Machine-learning estimates, not calculations

Within surrogate HSE06, In on the Hf sublattice adjacent to Cu substituting for Zr in HfZrO4 (space group Pc) (an ordered alloy) is found to have a binding energy (attraction positive) for Cu_Zr(-1) + In_Hf(-1) → Cu_Zr–In_Hf(-2) of 0.2 eV. Mobile interstitial Fe [+1] in HfO2 (space group Pca21) (polar orthorhombic) was studied in ML-predicted HSE06, where its long-range migration barrier equals 2.21 eV.